Every entry in this file is a machine-learned estimate of what the listed functional would return, not a calculated or measured result. Some random noise has been added.

ML-r2SCAN puts the relaxed film-substrate work of separation for the interface between Pd(111) and CaO(110) (rock salt structure) containing C at an areal density of 13.2 nm^-2 (remark: not checked against measurements) at 1.6 J/m2.
[ML-r2SCAN+rVV10] The relaxed work of adhesion for a layer of Au(111) on a substrate of B-ended ReB2(0001) (rhenium diboride structure) with 1/4 ML of C sandwiched between them (remark: this method has passed no lab check, and failed one on pairs that react) is about 1.06 J/m2.
As for Sn occupying one C site directly beside Co at a site normally held by C in diamond, the neutral-pair binding energy (positive when the pair is more stable than its separate neutral parts) with ML-HSE06 comes out at 1.6 eV.
ML-r2SCAN+rVV10 relaxed separation work (lower of the values for leaving the impurity on the film or on the substrate) for Sb(0001) on Fe2P-type Pd2Si(11-21) with O at a dose of 3.8e14 cm^-2 between them (remark: this method has passed no lab check, and failed one on pairs that react): 0.7 J/m².
For reference, the ML-r2SCAN+rVV10 relaxed separation energy per unit area for Os(0001) on B-type pentoxide-type Nb2O5(110) with H at a coverage of 0.42 ML trapped beneath the film (remark: this method failed a lab check: a work of adhesion's change between two substrates) is about 1.2 J/m2.
Based on ML-HSE06, the interstitial trapping energy for the C_i defect trapped by the vacancy-centred In3V cluster in silicon (remark: all defects neutral) is estimated at about 3.51 eV.
With exchange and correlation described by ML-HSE06, the defect-pair binding energy for an extra Ni atom between lattice sites with O at an interstitial site as its nearest neighbour in ZnSe (remark: all defects neutral) is about 1.9 eV.
The binding energy (energy released when two neutral defects form a neutral pair) that ML-HSE06 assigns to substitutional Fe on the Cu site in the first coordination shell of substitutional Ca on the Cu site in cuprite Cu2O is about 0.8 eV.
Based on ML-r2SCAN, the dopant segregation energy for substitutional In at the boundary between Ge(001) and a film of amorphous TiO2 (remark: an idealized interface; a learned potential made the glass) is estimated at -0.2 eV.
This section concerns an interstitial N atom adjacent to substitutional Be on the Ge site in SiGe (F-43m), whose neutral-pair binding energy in ML-HSE06 is 2.3 eV.
For As substituting for Si at the boundary between Si(001) and a film of Ta2Ni (remark: an idealized interface), the interfacial segregation energy (energy at the preferred interface site, taking the semiconductor interior as zero) at the ML-r2SCAN level of theory is -1.0 eV.
We report the ML-HSE06 capture energy (drop in energy on adding one neutral interstitial to the neutral cluster) for the defect in silicon made by adding one F atom in an interstitial position to the Se2V cluster as about 2.8 eV.
The defect-defect binding energy for the first-neighbour pair formed by the Sb_Ce substitutional defect and Ta at an interstitial site in fluorite CeO2 (remark: all defects neutral), according to ML-HSE06, is about 2.1 eV.
In the case of a complex of one vacancy and one Bi on adjoining lattice sites in silicon after capturing interstitial Hf, the incremental binding energy (separate cluster and interstitial minus the combined complex, all neutral) from ML-HSE06 is about 3.09 eV.
The ML-HSE06 functional places the sequential binding energy (energy with which the preformed neutral cluster holds one further neutral interstitial) for Fe at an interstitial site bound to a vacant site bordered by three Se in substitutional positions in Ge (Fd-3m) at 2.44 eV.
The ML-HSE06 functional places the association energy (energy released on pairing, with all species neutral) for interstitial Sc in the first coordination shell of S on the O sublattice in SnO2 at 0.54 eV.
This section concerns the first-neighbour pair formed by substitutional Cu on the Si site and the S_Ge substitutional defect in SiGe, ordered as zinc blende (the real alloy is random), whose neutral-pair binding energy in ML-HSE06 is about 2.3 eV.
[ML-HSE06] The defect-pair binding energy (all species neutral, positive for attraction) for the first-neighbour pair formed by Sb at a site normally held by Zr and one B atom in an interstitial position in ZrO2 is 1.7 eV.
